compound & space group & system & theory & remark & result \\
\hline
Rb4HgBr6 & R-3c & (10-11) surface, from the bulk band edges & ML-r2SCAN+rVV10 & - & valence band maximum below the vacuum level 5.98 eV \\
YGa3O6 & I41/acd & Y on Ga's site & ML-r2SCAN with HSE06 band edges & further charges may be stable & acceptor ionization energy (0/-1) 5.05 eV \\
Mg$_{14}$MnBiO$_{16}$ & #123 & - & ML-r2SCAN+U and HSE06 & - & static k value 14.0 \\
39.8SiO$_{2}$·20.5B$_{2}$O$_{3}$·28.9ZrO$_{2}$·10.8TiO$_{2}$ glass & - & - & ML-r2SCAN with HSE06's shift & a learned potential made the glass; this method failed a lab check & estimated Tauc gap 4.81 eV \\
BaLi6Sn2 & P4/mmm & (111) surface & ML-RPBE & - & RPBE-calculated hydrogen adsorption energy ΔE_H* -0.13 eV \\
TcPd2Ir4 & R-3m & - & ML-r2SCAN meta-GGA & - & formation enthalpy -0.02 eV per atom \\
63.9ZrO$_{2}$·27.9Ta$_{2}$O$_{5}$·8.2La$_{2}$O$_{3}$ glass & - & - & ML-r2SCAN meta-GGA & a learned potential made the glass & total dielectric constant (electronic + ionic) 21.9 \\
V(110) in contact with MgF$_{2}$(101) (rutile type) & - & - & ML-r2SCAN+rVV10 with HSE06 band edges & - & E$_{c}$ − E$_{F}$ at the interface 2.78 eV \\